Surrogate-model predictions

Calculations on a single Li interstitial immediately neighbouring the B monovacancy in BN (space group F-43m) with estimated HSE06 (remark: shallow levels aren't counted) yield a E(+1/0) − E_VBM of 0.58 eV.

With ML-predicted HSE06, we obtain for diffusing Fe interstitials [0] in θ-Al2O3 a migration enthalpy of 0.16 eV.

With ML-estimated DFT (r2SCAN), we obtain for diffusion of interstitial vanadium in rhombohedral LaAlO3 (space group R-3c, no. 167) (+3 charge state) a migration barrier of 1.68 eV.

Calculations on the Lu_Ga-F_i complex in zinc-blende GaSb with ML-estimated HSE06 (remark: shallow levels aren't counted) yield an energy of the +1/-1 transition below the conduction band bottom of 0.7 eV.

With surrogate HSE06, we obtain for an extra Cr atom between lattice sites as a nearest neighbour of a vacant C site in 3C-SiC (space group F-43m) a complex binding energy, v_C(0) + Cr_i(+1) → v_C–Cr_i(+1) of 2.83 eV.

With ML-HSE06, we obtain for a nearest-neighbor pair of a Li_i interstitial and antimony substituting for germanium in alpha-Ge (remark: shallow levels aren't counted) a +2/0 ionization level above the VBM of 0.64 eV.

With estimated r2SCAN, we obtain for mobile interstitial Co with charge +2 in MgO (rock-salt) a migration energy of 0.57 eV.

Calculations on the +1 state of La in interstitial configuration in Si (space group Fd-3m) (diamond-cubic) with ML-estimated r2SCAN yield a long-range migration barrier of 1.41 eV.

With estimated HSE06, we obtain for B replacing a Si atom next to Hf on the Si site in alpha-quartz SiO2 a binding energy (positive if they attract) (B_Si(-1) + Hf_Si(0) → B_Si–Hf_Si(-1)) of 0.31 eV.

With ML-predicted r2SCAN, we obtain for Si interstitial with charge 0 in In2O3 (space group Ia-3) (bixbyite) a hopping barrier for long-range diffusion of 1.51 eV.

Calculations on an interstitial Na atom with one I atom in place of a host O atom as its nearest neighbour in zircon, ZrSiO4 with ML-estimated HSE06 yield an energy gain upon I_O(+1) + Na_i(+1) → I_O–Na_i(+2) of -0.08 eV.

With ML-estimated HSE06, we obtain for interstitial Fe atoms [+2] in GaAs (zinc-blende) a migration barrier of 0.62 eV.

Calculations on As in place of one Sr atom next to substitutional La on the Sr sublattice in tetragonal SrTiO3 with ML-predicted HSE06 yield a binding energy (positive if they attract) (As_Sr(+1) + La_Sr(+1) → As_Sr–La_Sr(+2)) of -0.01 eV.

Calculations on the Be_Hf-W_Hf pair in monoclinic HfO2 with ML-HSE06 (remark: shallow levels aren't counted) yield a ε(-1/-2) referenced to the valence band edge of 4.08 eV.

With ML-estimated HSE06, we obtain for vacancy-assisted Mo on B sites (with V_B) in the +2 charge state in BAs (space group F-43m) (zinc-blende) a hopping barrier for long-range diffusion of 4.15 eV.

With surrogate r2SCAN, we obtain for interstitial Ta diffusion in SnO2 (space group P42/mnm) (rutile, charge +2) a long-range migration barrier of 1.36 eV.